These calculated values have been blurred a little, so none is exact

HfO2 in Pca21, Zr on Hf's site next to a vacancy of Hf
functional: approximate HSE06
remark: Zr_Hf–v_Hf(-4) may not be converged; Zr_Hf–v_Hf can rearrange into a lower defect; v_Hf(-4) may not be converged; v_Hf can rearrange into a lower defect
binding energy when E_F lies at the conduction band's bottom: 0.2 eV

wurtzite AlN in P63mc, Sc replacing an Al atom beside Hf replacing an Al atom
functional: approximate HSE06
E_B (neutral): 0.2 eV

4H-SiC in P63mc, 1NN complex of the O_i defect with the C_Si substitutional defect
functional: approximate HSE06
remark: C_Si–O_i can rearrange into a lower defect
complex binding energy with E_F at mid-gap: 1.07 eV